Surrogate-model predictions (not simulated directly)

According to ML-r2SCAN, CuSc$_{2}$Sn$_{2}$ (I4$_{1}$/amd) has an unscreened plasma frequency of 2.63 eV.
At the ML-r2SCAN level, MnScZnSn (F-43m) shows an unscreened plasma frequency of 3.42 eV.
At the ML-r2SCAN level, Mg$_{11}$SrV (C2/m) shows an unscreened plasma frequency of 2.99 eV.
At the ML-r2SCAN level, PRu$_{6}$Y$_{2}$ (Fm-3m) shows an unscreened plasma frequency of 4.59 eV.
According to ML-r2SCAN, C$_{2}$Mo$_{2}$Ta (P2$_{1}$/c) has an unscreened plasma frequency of 3.75 eV.
At the ML-r2SCAN level, Y3Ni3Cu (Cmcm) shows an unscreened plasma frequency of 3.04 eV.
At the ML-r2SCAN level, GaPt$_{6}$Zn$_{5}$ (Immm) shows an unscreened plasma frequency of 7.09 eV.
According to ML-r2SCAN, Ga$_{4}$PtSn$_{2}$Sr$_{2}$ (I4/mmm) has an unscreened plasma frequency of 4.19 eV.
At the ML-r2SCAN+rVV10 level, Y8SnSb5 (P-421m) shows an unscreened plasma frequency of 1.87 eV.
According to ML-r2SCAN, Sr2Ir2AlSi (P4mm) has an unscreened plasma frequency of 3.08 eV.
According to ML-r2SCAN, Sr4ScTa6TiN12 (C2/m) has an unscreened plasma frequency of 3.59 eV.
At the ML-r2SCAN level, InRhTi$_{3}$ (Cmcm) shows an unscreened plasma frequency of 2.44 eV.
At the ML-r2SCAN level, GeTe$_{2}$U$_{3}$ (C2/m) shows an intraband plasma energy at the r2SCAN level of 1.57 eV.
According to ML-r2SCAN, Ga$_{3}$InIr$_{4}$Tm$_{2}$ (P-4m2) has an unscreened plasma frequency of 3.93 eV.
At the ML-r2SCAN level, V2Fe2Cu5Ag6Mo (Cmmm) shows an unscreened plasma frequency of 3.63 eV.
At the ML-r2SCAN level, Ca2Hf17Ni4Ge9Os3 (Cmmm) shows an unscreened plasma frequency of 2.07 eV.
At the ML-r2SCAN level, IrFe (Cmmm) shows an unscreened plasma frequency of 3.45 eV.
At the ML-r2SCAN level, Zr2WPt2 (P63/mmc) shows an unscreened plasma frequency of 3.64 eV.
According to ML-r2SCAN, Sc2Cu3Sb3Pt10Pb (I4/mmm) has an unscreened plasma frequency of 3.99 eV.
According to ML-r2SCAN, Al$_{3}$Hf$_{3}$PdZn$_{2}$ (Cmcm) has an unscreened plasma frequency of 2.96 eV.
According to ML-r2SCAN, La$_{14}$SY (P4/mmm) has an unscreened plasma frequency of 2.35 eV.
At the ML-r2SCAN level, CuS$_{4}$Si$_{2}$ (Fd-3m) shows an unscreened plasma frequency of 3.23 eV.
At the ML-r2SCAN level, GaGe$_{2}$Sc$_{5}$ (I4/mcm) shows an unscreened plasma frequency of 1.75 eV.
At the ML-r2SCAN level, B$_{2}$CNi$_{2}$Sc (I4/mmm) shows an unscreened plasma frequency of 4.64 eV.